| formula | space group | case | theory | remark | result |
|---|---|---|---|---|---|
| K15Ga7Al8S28(NH2)F3 | P1, #1 | - | ML-HSE06 | - | formation energy -1.37 eV per atom |
| La17Sn6WO36 | P1, #1 | - | ML-r2SCAN | - | effective mass (holes) 19.1 m0 |
| Ga2Ag3Sn12Sb2As | I-42m, #121 | - | ML-HSE06 | - | estimated energy band gap 0.00 eV |
| TiSi4GeN8 | P-4m2 | - | ML-r2SCAN | - | conduction-band effective mass 1.06 m0 |
| K6Ge2O7 | P2_1/c, #14 | - | ML-r2SCAN | - | effective mass (holes) 18.8 m0 |
| film of MgCl2(0001) on TlInS2(0001) | - | - | ML-r2SCAN+rVV10 with HSE06 band edges | - | valence band offset (film relative to the substrate) -4.91 eV |
| Pt2AgZn6 | C2/m | - | ML-HSE06 | - | estimated energy band gap 0.00 eV |
| Ba2SnSb2PPb | R3, #146 | - | ML-PBEsol | - | electron-phonon resistivity at 300 K 112 uOhm cm |
| YRh4Sn6 | I-42m, #121 | (2 1 1) face | ML-r2SCAN | - | E_surf 1.12 J/m2 |
| CuScS2 | P3m1 | Ge on S's site, in the growth that favours it most | ML-r2SCAN with HSE06 band edges | further charges may be stable | formation energy (EF = Eg/2) 2.58 eV |
| HfZr2Pd4As4 | Pm, #6 | (1 0 0) face | ML-r2SCAN | - | workfunction 4.20 eV |
| CuBeGaSe3 | Cm | Cl on Se's site, in the growth that favours it most | ML-r2SCAN with HSE06 band edges | further charges may be stable | formation energy (EF = Eg/2) 1.34 eV |
| HfMn2Mg6 | Cmcm, #63 | (0 2 3) face | ML-r2SCAN | - | workfunction 3.70 eV |
| KCdIBr2 | P4/mmm | - | ML-r2SCAN | - | shear elastic modulus 12.2 GPa |
| (PO)(BF4) | P2_12_12_1, #19 | (0 0 1) face | ML-r2SCAN+D3 | - | E_surf 0.06 J/m2 |
| Ba(110)/GeO2(0001) (quartz type) interface | - | - | ML-r2SCAN+rVV10 | this method failed a lab check | work of separation 2.01 J/m2 |